Machine-learning estimates for materials that may not exist (not calculations)

Within ML-r2SCAN meta-GGA, the (101) surface of Li3OCl [Ima2] (from the bulk band edges) is found to have an ionization potential of 5.6 eV.
PtS<sub>2</sub> monolayer contacted by Bi (0001) was studied in ML-r²SCAN+rVV10, where its unrelaxed work of separation equals 0.3 J/m².